Estimated by a model fitted to DFT

The (Fe_Si–Fe_Si) defect complex in alpha-quartz silicon(IV) oxide was studied in surrogate HSE06 (remark: shallow levels aren't counted), where its charge-state transition level (+2/+1) under the CBM equals 7.76 eV.
A vacancy of Ga next to interstitial O in wurtzite GaN (space group P63mc) was studied in ML-HSE06 (remark: shallow levels aren't counted), where its charge-state transition level (+1/0) under the CBM equals 2.18 eV.